Surrogate-model predictions

ML-r2SCAN+rVV10 run on tetragonal Pd₄Se(100) covered by cubic NdCd(110) finished: work of separation = 3.58 J/m²
ML-r2SCAN+rVV10 run on orthorhombic GeF₂(101) covered by tetragonal Ta₂Si(112) (remark: this method failed a lab check: work of separation) finished: work of separation = 2.46 J/m²
ML-r2SCAN+rVV10 run on P4/mmm NbIr(101) on I4/mcm Cr5B3(112) finished: work of separation = 5.05 J/m²
ML-r2SCAN+rVV10 run on Cmcm TaB(010) on P63mc BeO(11-20) (remark: this method failed a lab check: work of separation) finished: work of separation = 2.49 J/m²
ML-r2SCAN+rVV10 run on tetragonal Nb₃Si₂(110) covered by hexagonal Zr₅Si₃(101̄0) finished: work of separation = 4.04 J/m²
ML-r2SCAN+rVV10 run on P-3m1 Ta2C(10-10) on P4/nmm ZrS(001) finished: work of separation = 2.83 J/m²
ML-r2SCAN+rVV10 run on tetragonal Y₂BiO₂(103) covered by tetragonal V₈N(100) finished: work of separation = 2.61 J/m²
ML-r2SCAN+rVV10 run on tetragonal Pr₂O₂Te(101) covered by tetragonal BaTe₃(100) finished: work of separation = 0.59 J/m²
ML-r2SCAN+rVV10 run on orthorhombic GaO₂H(100) covered by tetragonal AgLaOS(001) finished: work of separation = 0.54 J/m²
ML-r2SCAN+rVV10 run on cubic ScB₁₂(110) covered by TiSi₂(021) [Cmcm] finished: work of separation = 2.92 J/m²
ML-r2SCAN+rVV10 run on cubic SnF₃(100) covered by cubic BaZrO₃(110) finished: work of separation = 1.36 J/m²
ML-r2SCAN+rVV10 run on Pm-3m LaPd3(110) on P21/m Pt6Si5(001) finished: work of separation = 3.42 J/m²